ML-r2SCAN predicts that VIr on an InGaP$_2$(001) substrate has an interface energy E$_{int}$ of 0.72 J/m2.

ML-r2SCAN predicts that Sr on an AlGaAs$_2$(110) substrate has an interface energy E$_{int}$ of -2.07 J/m2.

ML-r2SCAN predicts that HfSi on an In$_2$AsP(001) substrate has an interface energy E$_{int}$ of 0.62 J/m2.

ML-r2SCAN gives Sc$_2$Pt on an AlSb(110) substrate an interface energy E$_{int}$ of 0.11 J/m2.

ML-r2SCAN predicts that Ta$_2$Ni on a ZnSe(110) substrate has an interface energy E$_{int}$ of 1.01 J/m2.

ML-r2SCAN gives MgEr on a SiGe(100) substrate an interface energy E$_{int}$ of -1.16 J/m2.

ML-r2SCAN gives Ta$_3$Sn on an AlGaN$_2$(000$\bar{1}$) substrate an interface energy E$_{int}$ of 0.40 J/m2.

ML-r2SCAN predicts that PdSn$_4$ on a GaN(0001) substrate has an interface energy E$_{int}$ of 1.25 J/m2.

ML-r2SCAN gives Zr$_2$Ni on a Ge(111) substrate an interface energy E$_{int}$ of -0.76 J/m2.

ML-r2SCAN gives Mo$_8$P$_5$ on an AlGaN$_2$(0001) substrate an interface energy E$_{int}$ of 1.74 J/m2.

ML-r2SCAN gives Hf$_2$Ga on an AlN(0001) substrate an interface energy E$_{int}$ of 1.46 J/m2.

ML-r2SCAN gives CrB on CdSe(0001) an interface energy E$_{int}$ of 2.02 J/m2.